Task: estimate the ML-r²SCAN+rVV10 with HSE06 band edges result for the point defect Sb_i in GaAl5Sb6 (#157) (remark: further charges may be stable).
Answer: transition level above valence band (0/-1) 0.7 eV

Task: estimate the ML-r²SCAN+rVV10 with HSE06 band edges result for the point defect Ag_Mg in BaMg2As2 (#164) (under the most favorable growth conditions for the defect) (remark: further charges may be stable).
Answer: formation energy with Fermi level in mid gap 0.6 eV

Q: What does ML-r2SCAN meta-GGA give for TiTa2Ir (Ama2)?
A: The formation energy is -0.6 eV per atom.

Task: estimate the ML-r2SCAN meta-GGA result for Sr3RuPtO6 (#167).
Answer: static dielectric constant 14

Task: estimate the ML-r2SCAN meta-GGA result for C12H16Cl2O3S (#2) (remark: without LO-TO splitting).
Answer: highest zone-center phonon 3134 cm⁻¹

Q: What does ML-r²SCAN+rVV10 with HSE06 band edges give for trigonal Ge2Sb2Te5 (0001) contacted by hexagonal NbN (10-10) (remark: this method failed a lab check)?
A: The electron barrier is 0.5 eV.

Q: What does ML-r²SCAN+rVV10 give for P-421c Pd4Se(100) on R3m BaTiO3(11-20) (remark: this method failed a lab check)?
A: The work of separation is 1.2 J/m².

Task: estimate the ML-r²SCAN with HSE06 band edges result for Pt3Sn/Si (100), with Sb segregated at the interface (remark: this method failed a lab check).
Answer: electron barrier 0.5 eV